Calculated results with some random noise added

According to approximate r2SCAN, migration of the Mn interstitial in Al1 N1 (singly positive) (remark: The lowest form's or the saddle's largest moves, in the smaller cell and then in HSE06, add up to over 0.8 Å, so HSE06's value is less sure; At the highest saddle the closed shell isn't the lowest electronic state; If the spin changes on the way, to 4 unpaired electrons, the barrier in r2SCAN could be as low as 0.92 eV; If the spin changes on the way, to 4 unpaired electrons, the barrier in HSE06 could be as low as 0.72 eV; If the spin changes on the way, to 2 unpaired electrons, the barrier in r2SCAN in the smaller cell could be as low as 1.69 eV) has a migration barrier (within the (0 0 1) plane) of 3.18 eV.

At the approximate HSE06 level, migration of the Sb interstitial in Si (singly positive) (remark: In r2SCAN a form with the displaced host atom further from the guest, or the host further rearranged, lies up to 0.3 eV below the lowest compact form) shows a migration barrier (in all three dimensions) of 0.87 eV.

At the approximate HSE06 level, Cd-vacancy-assisted migration of Cd-site Li in Cd1 Te1 (triply negative) (remark: The guest and the vacancy have formal charges of one sign, so they may repel, and be kept together only by the definition) shows a migration barrier (in all three dimensions) of 0.49 eV.

At the approximate HSE06 level, F in an interstitial position paired with C at the O position (Fᵢ–C_O) in m-HfO₂ (remark: C_O–F_i(+1) can rearrange into a lower defect; C_O–F_i can rearrange into a lower defect) shows a transition level above valence band (+1/0) of 3.02 eV.